Estimates, from a fitted model

compound | ML-estimated band gap energy [eV]
In2GaP3O12 is 4.79
C4H19Cs19Hg7N4Se18.96S0.04 is 2.08
CrLa2S4 is 1.10
Cs3Nb2S11O is 2.00
Zr0.9Cu0.1O2 is 3.32
H1.8Cl0.2 is 10.56
Yb0.94Lu0.06Te is 1.54
GeB2O3F2 is 5.73
CaTa2P2O11 is 4.23
Ca10Ge15.68Si0.32B6O51 is 5.51
AgMgAsS3 is 2.20
HgDyKTe3 is 1.60
Re0.99W0.01SSe is 1.38
YAlS3 is 3.26
SmAg3S3 is 1.77
Cu1.824Ag0.096Zn0.98Sn0.18Si0.85Se4 is 1.81
Al0.72Y0.28N is 4.19
Rb2Sn0.4Si0.6S3 is 2.89
TlSb5Te8 is 0.32
Rb2Ba9Sr2In6O21 is 3.44
BiInCs3Cl9 (#150) is 3.29
BaRb2SiS4 (#161) is 4.05
In3Li3Ba3SiS11 is 3.33
LiCl0.2Br0.8 is 7.46